{"formula": "C2/m Ga4GeO8(001) on Fd-3m ZnGa2O4(100)", "xc": "ML-r2SCAN+rVV10 with HSE06 band edges", "VBO (film − the substrate) [eV]": 0.28}
{"formula": "Ni2RhCu6", "sg": "P-6m2", "xc": "ML-r²SCAN", "bulk elastic modulus [GPa]": 185}
{"formula": "Zr5PtZn4", "sg": "P4/mmm", "xc": "ML-r²SCAN", "bulk elastic modulus [GPa]": 123}
{"formula": "Mo3Os on In2AsP(110)", "xc": "ML-r2SCAN with HSE06 band edges", "remark": "this method failed a lab check", "Schottky barrier height for electrons [eV]": -0.11}
{"formula": "LaMn2PN", "sg": "Cmcm", "xc": "ML-r²SCAN", "bare plasma frequency ω_pl [eV]": 1.66}
{"formula": "PdZn on Ga2AsSb(110)", "xc": "ML-r²SCAN", "interfacial energy γ [J m-2]": 0.70}
{"formula": "Mn4BP7H16O24", "sg": "C2/c", "xc": "ML-r2SCAN+U", "predicted E_gap [eV]": 4.79}
{"formula": "Ba3B2S6", "sg": "C2/c", "case": "Be on B's site", "xc": "ML-r2SCAN with HSE06 band edges", "remark": "further charges may be stable", "(0/-1) acceptor level above the valence band [eV]": 0.86}
{"formula": "Ce(111) on OsB2(110) (ruthenium diboride structure)", "xc": "ML-r2SCAN+rVV10", "remark": "this method failed a lab check", "reversible work per unit area to separate the interface into two free surfaces [J m-2]": 4.00}
{"formula": "non-crystalline Si–Al–O–N (21.6 at.% Si, 15 at.% Al, 58.3 at.% O and 5.1 at.% N)", "xc": "ML-r2SCAN with HSE06's shift", "remark": "a learned potential made the glass; this method failed a lab check", "predicted Tauc-plot optical bandgap [eV]": 6.11}
{"formula": "InN–GaN heterointerface (substrate: In0.25Al0.125Ga0.625N(0001))", "xc": "ML-HSE06+SOC", "remark": "this method failed a lab check", "VBO (first layer − the second layer) [eV]": 0.70}
{"formula": "Na3Fe2I2F5", "sg": "I4/mmm", "xc": "ML-r2SCAN+U+rVV10", "valence-band hole effective mass [mₑ]": 4.8}